Surrogate-model predictions

surrogate HSE06 run on zinc-blende SiGe (space group F-43m), Be_i defect immediately neighbouring an extra Cr atom between lattice sites, an ordered alloy finished: binding energy with the Fermi level at the valence band's top = 0.02 eV
ML-predicted HSE06 run on zircon-type HfSiO4, complex of Na on the Hf site and S in place of one O atom finished: binding energy of the complex formed via Na_Hf(-1) + S_O(+4) → Na_Hf–S_O(+3) = 5.19 eV
ML-predicted HSE06 run on zinc-blende InP, B on In's site next to C on P's site finished: binding energy (Fermi level at mid-gap) = -0.23 eV
ML-estimated HSE06 run on cubic CaF2, Co at an interstitial site paired with Ga substituting for Ca at nearest-neighbour distance finished: energy released by the reaction Ga_Ca(-1) + Co_i(-1) → Ga_Ca–Co_i(-2) = 0.99 eV
ML-estimated HSE06 run on m-ZrO2, interstitial Mn and Nb at a site normally held by Zr on neighbouring sites finished: binding energy (positive if they attract) (Nb_Zr(+1) + Mn_i(+3) → Nb_Zr–Mn_i(+4)) = -0.26 eV
ML-predicted HSE06 run on diamond-cubic Ge (space group Fd-3m), nearest-neighbor pair of a K interstitial and a N_Ge substitution finished: binding energy (positive if they attract) (between neutral defects) = 1.39 eV
ML-predicted HSE06 run on wurtzite ZnO (space group P63mc), nearest-neighbour configuration of the S_O substitutional defect and substitutional N on the O site finished: binding energy (positive if they attract) (N_O(-1) + S_O(0) → N_O–S_O(-1)) = -0.02 eV
surrogate HSE06 run on HfZrO4 (space group Pc), Sr-on-Hf substitution and Ta substituting for Zr on neighbouring sites, an ordered alloy finished: binding energy (positive if they attract) (Fermi level at the conduction band's bottom) = -0.59 eV
surrogate HSE06 run on β-Ga2O3, substitutional C on the O sublattice next to interstitial Co finished: fixed-charge binding energy for C_O(0) + Co_i(+2) → C_O–Co_i(+2) = 0.56 eV
ML-estimated HSE06 run on Si-I, Se atom occupying a Si site paired with a Mn_i interstitial finished: binding energy evaluated at the conduction band's bottom = 1.05 eV
ML-HSE06 run on β-Si3N4, H interstitial in the first coordination shell of the S_N substitutional defect finished: binding energy of the pair in charge state +2 = -0.6 eV
ML-estimated HSE06 run on hexagonal La2O3 (space group P-3m1), Mo on the La sublattice paired with Ga occupying one La site at nearest-neighbour distance finished: association energy for Ga_La(-2) + Mo_La(-3) → Ga_La–Mo_La(-5) = -0.14 eV